Every entry in this file is a machine-learned estimate of what the listed functional would return, not a calculated or measured result. Some random noise has been added.

The ML-estimated r²SCAN number for the best-site segregation energy (interface minus semiconductor interior) of the Al$_{2}$Hf$_{2}$O$_{7}$/Si (100) interface with a single lithium interstitial (remark: an idealized interface; a learned potential made the glass) is -1.7 eV.
The ML-estimated r²SCAN data give the interface segregation energy for a single arsenic atom replacing Ge at the interface between HfGe (FeB type) and Ge (110) (remark: an idealized interface) as -1.1 eV.
For a system consisting of an extra scandium atom between lattice sites at the junction of Al$_{0.6}$Nd$_{0.4}$O$_{1.5}$ and Si (100) (remark: an idealized interface; a learned potential made the glass), the ML-estimated r²SCAN dopant segregation energy (best interface site relative to the semiconductor interior, negative if the interface is preferred) is -2.1 eV.
For the Sn_Si substitutional defect placed at the VPt-on-SiGe (110) interface (remark: an idealized interface), the ML-estimated r²SCAN bulk-to-interface segregation energy is -0.3 eV.
ML-estimated r²SCAN predicts the segregation energy for the ScPd/Ge (100) interface with a single tungsten interstitial (remark: an idealized interface) to be -2.9 eV.
Question: For interstitial sulfur at the buried interface of Ti$_{3}$Rh$_{5}$-covered Si (110) (remark: an idealized interface), what is the segregation energy (final minus initial energy as the dopant leaves the semiconductor interior for the best interface site) in ML-estimated r²SCAN? Answer: -2.9 eV.
Evaluating the segregation energy (best interface site versus semiconductor bulk, negative values favour pile-up) for the Li_i defect at the interface of Ni (fcc) on Si (100) (remark: an idealized interface) with ML-estimated r²SCAN gives -1.0 eV.
Q: What is the ML-estimated r²SCAN segregation energy per atom (most stable interface position minus a position inside the semiconductor) for phosphorus on the Ge sublattice placed at the CoSi$_{2}$ (fluorite type)-on-Ge (111) interface (remark: an idealized interface)? A: -1.4 eV.
Based on ML-estimated r²SCAN, the segregation energy (final minus initial energy as the dopant leaves the semiconductor interior for the best interface site) for a substitutional carbon atom at the Ge (100) face beneath a layer of ZrN (remark: an idealized interface) is estimated at -0.61 eV.
Next is a single molybdenum interstitial at an interface site in the Cr (bcc)/Si (111) stack (remark: an idealized interface), where ML-estimated r²SCAN puts the segregation energy per dopant atom at -3.1 eV.
Method: ML-estimated r²SCAN; property: interfacial dopant segregation energy; structure: the H_i defect at an interface site in the NbIr/SiGe (100) stack (remark: an idealized interface); value: -1.4 eV.
Evaluating the dopant segregation energy for a substitutional boron atom sitting between the NbIr film and the SiGe (100) surface (remark: an idealized interface) with ML-estimated r²SCAN gives -0.66 eV.
When an interstitial hydrogen atom at the interface of Si (110) with an overlayer of Os (hcp) (remark: an idealized interface) is treated with ML-estimated r²SCAN, the interface segregation energy (lowest-energy interface site minus semiconductor bulk site) is -0.8 eV.
The ML-estimated r²SCAN interface segregation energy (lowest-energy interface site minus semiconductor bulk site) for the tungsten interstitial at the junction of Na and Ge (110) (remark: an idealized interface) is -1.55 eV.
The ML-estimated r²SCAN segregation energy (energy change on moving the dopant from inside the semiconductor to its most stable interface site) for fluorine at an interstitial site at the junction of Zr$_{5}$Ge$_{3}$ and Si (100) (remark: an idealized interface) is -1.8 eV.
Applied to an interstitial gold atom where CaGe meets Ge (110) (remark: an idealized interface), ML-estimated r²SCAN gives the interface segregation energy (referenced to the dopant inside the semiconductor, negative if the best interface site attracts it) as -1.4 eV.
The best-site segregation energy that ML-estimated r²SCAN assigns to an extra aluminum atom between lattice sites at the junction of IrGa and Si (110) (remark: an idealized interface) is about -3.0 eV.
The interfacial dopant segregation energy that ML-estimated r²SCAN assigns to germanium substituting for Si at the interface of Si (111) with an overlayer of HfRh$_{3}$ (remark: an idealized interface) is -0.2 eV.
